Estimated by a model fitted to DFT

With surrogate HSE06, we obtain for the titanium-tin pair (Ti_Si–Sn_Si) in 4H-SiC a complex binding energy (energy cost of separating the pair) for E_F = E_v + E_g/2 of -0.01 eV.
Calculations on the chlorine-oxygen pair (Cl_i–O_Al) in θ-Al2O3 in C2/m, #12 with surrogate HSE06 yield a complex binding energy (energy cost of separating the pair) for neutral defects of 2.74 eV.